# Predictions of a model fitted to DFT for materials that may not exist

Crystal	Space group	Case	Functional	Remark	Result
Y<sub>6</sub>Mg<sub>2</sub>O	Fm-3m	-	ML-r2SCAN meta-GGA	-	bulk modulus B<sub>0</sub> 53 GPa
SrCl2·Cu2O	Pnma	(100) surface	ML-r2SCAN meta-GGA	-	surface energy 0.32 J m⁻²
CsInMo2O8	P-3m1	-	ML-r2SCAN meta-GGA	-	ε<sub>∞</sub> 2.83
ScPd3 on AlGaN2(0001)	-	-	ML-r2SCAN with HSE06 band edges	this method failed a lab check	n-type SBH 2.18 eV
amorphous In0.7Ga0.3O1.5 on monolayer WSe2	-	-	ML-r2SCAN with hybrid band edges	a learned potential made the glass; this method failed a lab check	CBM of In<sub>0.7</sub>Ga<sub>0.3</sub>O<sub>1.5</sub> relative to WSe<sub>2</sub> -1.47 eV
ScHfC2	I41/amd	-	ML-r2SCAN meta-GGA	-	formation enthalpy -0.69 eV per atom
GaGeSiP	Cc	-	ML-r2SCAN+rVV10	-	bulk modulus B<sub>0</sub> 87 GPa
amorphous As59La41 oxynitride with 39% N	-	-	ML-r2SCAN meta-GGA	a learned potential made the glass	predicted bandgap with tail states 2.66 eV
Sr<sub>2</sub>MgHfS<sub>5</sub>(010) surface	Cmc2<sub>1</sub>	from the bulk band edges	ML-HSE06 hybrid DFT	-	E<sub>vac</sub> − E<sub>VBM</sub> 6.98 eV
1L-GaS supported on Cu(110)	-	-	ML-r2SCAN+rVV10	-	energy per unit area to separate the interface into unrelaxed slabs 0.75 J m⁻²
CoSbS	P2<sub>1</sub>3	Fe<sub>Co</sub> center	an ML model of the study of a defect (r2SCAN, against HSE06's band edges)	further charges may be stable	defect formation energy at mid-gap under the most favorable growth conditions 0.74 eV
Rb<sub>3</sub>TcN<sub>3</sub>	P2<sub>1</sub>/c	-	ML-r2SCAN meta-GGA	-	m<sub>e</sub>* 2.05 m_0
amorphous As93Ti4La3 oxide	-	-	ML-r2SCAN meta-GGA	a learned potential made the glass	form. energy -1.88 eV per atom
Zn3Mo2Pd3Se5S5	Pmmn	-	ML-r2SCAN+rVV10	-	predicted band-gap energy 0.30 eV
a-Zn<sub>0.57</sub>Si<sub>0.25</sub>In<sub>0.11</sub>Sn<sub>0.07</sub>O<sub>1.375</sub>	-	-	ML-r2SCAN meta-GGA	a learned potential made the glass	static relative permittivity ε<sub>r</sub> 10.8
InAs<sub>0.6875</sub>P<sub>0.3125</sub>/Al<sub>0.625</sub>Ga<sub>0.375</sub>As<sub>0.25</sub>Sb<sub>0.75</sub> (substrate: In<sub>0.8125</sub>Ga<sub>0.1875</sub>As(001))	-	-	ML-HSE06 + SOC	this method failed a lab check	VBM of InAs<sub>0.6875</sub>P<sub>0.3125</sub> relative to Al<sub>0.625</sub>Ga<sub>0.375</sub>As<sub>0.25</sub>Sb<sub>0.75</sub> -0.37 eV